ML-r2SCAN+U predicts that Tl2CuPu3O12 (space group No. 2) has an estimated bandgap energy of 1.13 eV.
ML-r²SCAN gives the (001) surface plane of Sr2V3O9 (space group No. 4) (from the bulk band edges) a VBM depth below vacuum of 5.48 eV.
ML-r²SCAN gives the (100) surface plane of YNiSn2 (space group No. 11) an electron work function of 3.78 eV.
ML-G0W0 with spin-orbit coupling predicts that Zn4SnSe6 (space group No. 9) has an estimated bandgap energy of 1.96 eV.